Surrogate-model predictions

formula, method, remark, work of separation W_sep [J/m^2]
La(111) on Si-ended Ti3SiC2(0001) (312 MAX structure), surrogate r²SCAN+rVV10, "this method has passed no lab check, and failed one on pairs that react", 3.31
Fdd2 Sr3As4(010) on P-3m1 TiS2(0001), surrogate r²SCAN+rVV10, -, 0.78
Fm-3m ThN(110) on Pnma YAlO3(100), surrogate r²SCAN+rVV10, this method failed a lab check: work of separation, 2.32
Gd2BiO2 (101)/Sr (0001), surrogate r²SCAN+rVV10, -, 1.57
Pmmn Cu3Al(021) on Im-3m Na(100), surrogate r²SCAN+rVV10, -, 1.34
Co2Al9 (001)/BiOCl (001), surrogate r²SCAN+rVV10, this method failed a lab check: work of separation, 0.47
CuGaS2 (101)/ZrS2 (0001), surrogate r²SCAN+rVV10, -, 0.33
Nb3Si2 (110)/BeTe (110), surrogate r²SCAN+rVV10, this method failed a lab check: work of separation, 1.97
P-421m BaS3(101) on R-3m CdCN2(01-12), surrogate r²SCAN+rVV10, -, 0.45
Pm-3m TmAu(111) on P-6m2 GaSe(0001), surrogate r²SCAN+rVV10, this method failed a lab check: work of separation, 1.09
Pd2B (010)/Ni3Sn4 (100), surrogate r²SCAN+rVV10, -, 2.82
NbN (110)/Pt3Sn (111) interface, surrogate r²SCAN+rVV10, "this method has passed no lab check, and failed one on pairs that react", 3.27
ThNi2 (10-10)/CaGe2O5 (10-1), surrogate r²SCAN+rVV10, this method failed a lab check: work of separation, 2.62
Im-3m Fe(110) on R-3 CaSnO3(10-14), surrogate r²SCAN+rVV10, this method failed a lab check: work of separation, 2.02
CaAg (001)/TaNi3 (100), surrogate r²SCAN+rVV10, -, 2.5
LiGaO2 (100)/Bi (0001) interface, surrogate r²SCAN+rVV10, this method failed a lab check: a work of adhesion's change between two substrates, 0.62